Surrogate-model predictions

{"compound": "Fm-3m Pb(111) on Pnma TcP3(100)", "method": "estimated r²SCAN+rVV10", "remark": "this method failed a lab check: work of separation", "interfacial work of separation [J m-2]": 1.25}
{"compound": "Pm-3m CoGa(110) on Im-3m Na(110)", "method": "estimated r²SCAN+rVV10", "interfacial work of separation [J m-2]": 1.42}
{"compound": "Fm-3m PaN(111) on P63/mmc Ti2GaC(10-10)", "method": "estimated r²SCAN+rVV10", "interfacial work of separation [J m-2]": 2.4}
{"compound": "Mo5Si3(110) [I4/mcm]/Co2MnGe(110) [Fm-3m]", "method": "estimated r²SCAN+rVV10", "interfacial work of separation [J m-2]": 4.11}
{"compound": "AgSbF6(100) [Ia-3]/Mg3NF3(100) [Pm-3m]", "method": "estimated r²SCAN+rVV10", "interfacial work of separation [J m-2]": 1.13}
{"compound": "MgPd(110) [Pm-3m]/Cu3Ge(001) [Pmmn]", "method": "estimated r²SCAN+rVV10", "interfacial work of separation [J m-2]": 2.19}
{"compound": "Mg2Sn(110) [Fm-3m]/PbS(110) [Fm-3m]", "method": "estimated r²SCAN+rVV10", "interfacial work of separation [J m-2]": 0.74}
{"compound": "Si2N2O(100) [Cmc21]/NdSF(001) [P4/nmm]", "method": "estimated r²SCAN+rVV10", "interfacial work of separation [J m-2]": 1.79}
{"compound": "SrO(100) [Fm-3m]/CuAlO2(01-12) [R-3m]", "method": "estimated r²SCAN+rVV10", "interfacial work of separation [J m-2]": 0.78}
{"compound": "Zr2Se(100) [Pnnm]/RbDyO2(10-14) [R-3m]", "method": "estimated r²SCAN+rVV10", "remark": "this method failed a lab check: work of separation", "interfacial work of separation [J m-2]": 0.87}
{"compound": "Immm V3B4(110) on Cmcm VB(010)", "method": "estimated r²SCAN+rVV10", "interfacial work of separation [J m-2]": 5.57}
{"compound": "Pt(001) on a baddeleyite-type HfO2(001) substrate", "method": "estimated r²SCAN+rVV10", "remark": "this method failed a lab check: a work of adhesion's change between two substrates", "interfacial work of separation [J m-2]": 1.51}
{"compound": "YF3(010) [Pnma]/SrN2O6(110) [Pa-3]", "method": "estimated r²SCAN+rVV10", "interfacial work of separation [J m-2]": 0.44}
{"compound": "Nb3Se4(11-20) [P63/m]/TiSi2(001) [Cmcm]", "method": "estimated r²SCAN+rVV10", "interfacial work of separation [J m-2]": 1}
{"compound": "LaCd(111) [Pm-3m]/Ti3Al(0001) [P63/mmc]", "method": "estimated r²SCAN+rVV10", "interfacial work of separation [J m-2]": 2.45}
{"compound": "Pnma ZrGe(110) on I4/mmm Pt2Si(112)", "method": "estimated r²SCAN+rVV10", "interfacial work of separation [J m-2]": 3.05}